A fitted model's guesses (not simulated directly):

[ML-r2SCAN meta-GGA] film of PdPb2 on Si (100), with interfacial Er: specific interface energy γi = 0.33 J m⁻²
[an ML model of a dielectric-dependent hybrid + spin-orbit coupling] LaScO3/BaTiO3 heterojunction on NdScO3(001) (remark: this method failed a lab check): conduction-band offset (BaTiO3 minus LaScO3) = -2.79 eV
[ML-r2SCAN meta-GGA] TiHfB metallic glass (atomic ratio Ti:Hf:B = 76:6:18) (remark: a learned potential made the glass): volumetric mass density = 5.28 g/cm3
[ML-r2SCAN+rVV10] SrMg4Sn3Br16 (Cmcm), (110) surface: surface energy σ = 0.22 J m⁻²
[ML-HSE06 hybrid DFT] Ba7InGa3As9 (Pmmn): estimated Eg = 0.00 eV
[ML-r2SCAN, quasi-harmonic to first order] RuCa2S4 (R3m, #160): mean linear thermal expansion coefficient at 300 K from r2SCAN = 10.9 ppm/°C
[ML-GGA-PBEsol] AuCa2Si3 (Fmmm, #69): shear modulus of elasticity = 52 GPa
[ML-r2SCAN meta-GGA] CsK2H5 (P4/mmm, #123): formation energy per atom = -0.23 eV/atom